| Crystal | Space group | Case | Functional | Remark | Ionization energy [eV] |
|---|---|---|---|---|---|
| Cu₂Mn(NbO₄)₂(011) slab | P-1 | - | ML-r²SCAN+U | - | 6.03 |
| HfSi₂N₄(110) slab | P4₁22 | - | ML-r2SCAN meta-GGA | - | 5.14 |
| Cs2RbAuGe4 | Pmmn | (110) surface | ML-r2SCAN meta-GGA | - | 1.96 |
| Fe₂Hg₂TeSBrF(101) slab | P-1 | - | ML-r2SCAN meta-GGA | - | 5.18 |
| schafarzikite-type NiSb₂O₄(110) slab | - | - | ML-r²SCAN+rVV10 | - | 5.99 |
| LiYTe₂(001) slab | P-4m2 | - | ML-r²SCAN+rVV10 | - | 4.96 |
| Zn₂Sn₂AsP₃(010) slab | P222₁ | - | ML-r2SCAN meta-GGA | - | 5.26 |
| Mg₂ZnTe₃(100) slab | Cc | - | ML-r²SCAN+rVV10 | - | 5.96 |
| GaGeP | P3m1 | (11-20) surface | ML-r2SCAN meta-GGA | - | 5.10 |
| La₄Zn₃In₂S₁₂(111) slab | Fdd2 | - | ML-r2SCAN meta-GGA | - | 5.66 |
| WO₃(001) slab | Pnma | - | ML-r2SCAN meta-GGA | - | 8.30 |
| Ra₃Tb₄O₉(01-12) slab | R-3m | - | ML-r2SCAN meta-GGA | 4f levels left out | 4.02 |